crystal & method & remark & result \\
\hline
junction between In$_{0.75}$Al$_{0.0625}$Ga$_{0.1875}$P and In$_{0.6875}$Ga$_{0.3125}$As on GaAs(001) & ML-HSE06 with spin–orbit coupling & this method failed a lab check & VBO (In$_{0.75}$Al$_{0.0625}$Ga$_{0.1875}$P − In$_{0.6875}$Ga$_{0.3125}$As) -0.65 eV \\
junction between Al$_{0.875}$Ga$_{0.125}$As$_{0.0625}$P$_{0.9375}$ and Al$_{0.6875}$Ga$_{0.3125}$As on InP(001) & ML-HSE06 with spin–orbit coupling & this method failed a lab check & VBO (Al$_{0.875}$Ga$_{0.125}$As$_{0.0625}$P$_{0.9375}$ − Al$_{0.6875}$Ga$_{0.3125}$As) -0.31 eV \\
In0.125Al0.875As0.0625Sb0.9375/InAs on GaSb(001) & ML-HSE06 with spin–orbit coupling & this method failed a lab check & VBO (In$_{0.125}$Al$_{0.875}$As$_{0.0625}$Sb$_{0.9375}$ − InAs) 0.26 eV \\
junction between In$_{0.6875}$Al$_{0.3125}$P and Zn$_{0.1875}$Mg$_{0.8125}$Se on GaAs(001) & ML-HSE06 with spin–orbit coupling & this method failed a lab check & VBO (In$_{0.6875}$Al$_{0.3125}$P − Zn$_{0.1875}$Mg$_{0.8125}$Se) 1.01 eV \\